Compound & Method & Remark & Result \\
\hline
In$_{0.625}$Al$_{0.375}$As/In$_{0.5625}$Al$_{0.0625}$Ga$_{0.375}$As interface grown on InP(110) & ML-HSE06 + spin-orbit coupling & this method failed a lab check & VBO (In$_{0.625}$Al$_{0.375}$As relative to In$_{0.5625}$Al$_{0.0625}$Ga$_{0.375}$As) -0.1 eV \\
Al0.5Ga0.5As/In0.5Al0.25Ga0.25As0.25P0.75 on In0.5Al0.5As(001) & ML-HSE06 + spin-orbit coupling & this method failed a lab check & VBO (Al$_{0.5}$Ga$_{0.5}$As relative to In$_{0.5}$Al$_{0.25}$Ga$_{0.25}$As$_{0.25}$P$_{0.75}$) 0.2 eV \\
AlAs$_{0.125}$Sb$_{0.875}$/Cd$_{0.8125}$Mg$_{0.1875}$S$_{0.875}$Se$_{0.125}$ interface grown on InAs(001) & ML-HSE06 + spin-orbit coupling & this method failed a lab check & VBO (AlAs$_{0.125}$Sb$_{0.875}$ relative to Cd$_{0.8125}$Mg$_{0.1875}$S$_{0.875}$Se$_{0.125}$) 1.5 eV \\
Ge/Al$_{0.625}$Ga$_{0.375}$As$_{0.8125}$P$_{0.1875}$ interface grown on Ge(110) & ML-HSE06 + spin-orbit coupling & this method failed a lab check & VBO (Ge relative to Al$_{0.625}$Ga$_{0.375}$As$_{0.8125}$P$_{0.1875}$) 1.1 eV \\
In$_{0.125}$Al$_{0.875}$N/Al$_{0.75}$Ga$_{0.25}$N interface grown on GaN(0001) & ML-HSE06 + spin-orbit coupling & this method failed a lab check & VBO (In$_{0.125}$Al$_{0.875}$N relative to Al$_{0.75}$Ga$_{0.25}$N) 0.0 eV \\
Zn$_{0.1875}$Cd$_{0.8125}$Te/Hg$_{0.5625}$Mg$_{0.4375}$Te interface grown on CdTe(110) & ML-HSE06 + spin-orbit coupling & this method failed a lab check & VBO (Zn$_{0.1875}$Cd$_{0.8125}$Te relative to Hg$_{0.5625}$Mg$_{0.4375}$Te) 0.0 eV \\
In$_{0.5625}$Ga$_{0.4375}$As/Hg$_{0.1875}$Mg$_{0.8125}$S$_{0.4375}$Te$_{0.5625}$ interface grown on AlSb(110) & ML-HSE06 + spin-orbit coupling & this method failed a lab check & VBO (In$_{0.5625}$Ga$_{0.4375}$As relative to Hg$_{0.1875}$Mg$_{0.8125}$S$_{0.4375}$Te$_{0.5625}$) 0.9 eV \\
GaSb/Al$_{0.6875}$Ga$_{0.3125}$As$_{0.25}$Sb$_{0.75}$ interface grown on GaSb(001) & ML-HSE06 + spin-orbit coupling & this method failed a lab check & VBO (GaSb relative to Al$_{0.6875}$Ga$_{0.3125}$As$_{0.25}$Sb$_{0.75}$) 0.4 eV \\